MgSe0.375S0.625/Ga0.25In0.75As heterojunction on a (110) InP substrate by ML-HSE06+SOC (remark: this method failed a lab check) -> valence band offset ΔE_v (positive if lower in In0.75Ga0.25As) -2.05 eV
KNaHfI2F4 (I4/mmm) by ML-r2SCAN+rVV10 -> electron band mass 3.8 m₀